All results below come from a machine-learned surrogate that estimates what the named method would give; none is a calculation or measurement. Some random noise has been added.

Q: What is the ML-HSE06 association energy for neutral defects (energy cost of separating the pair) for Mg on Ge's site next to interstitial Ti in alpha-quartz GeO2 (P3121)? A: 7.3 eV.
With exchange and correlation described by ML-r2SCAN, the interface segregation energy (referenced to the dopant inside the semiconductor, negative if the best interface site attracts it) for an interface between CaGe and germanium(001) containing a single Al interstitial (remark: an idealized interface) is -1.1 eV.
For reference, the ML-HSE06 pairing energy (neutral defects, energy released on pairing) for the (Mn_{i}–Cl_{O}) defect complex in rutile O2Sn is -0.6 eV.
When an interstitial vanadium atom adjacent to an interstitial vanadium atom in ZnTe (F$\bar{4}$3m) is treated with ML-HSE06, the binding energy (positive if they attract) (between neutral defects) is 2.4 eV.
Result for the platinum(001)/ruthenium dioxide (101) interface with F at a coverage of 3/4 ML (remark: this method has passed no lab check, and failed one on pairs that react), ML-r2SCAN+rVV10 level, relaxed adhesion energy (work per area to split the interface, minimized over which surface keeps the impurity): about 2.1 J m-2.
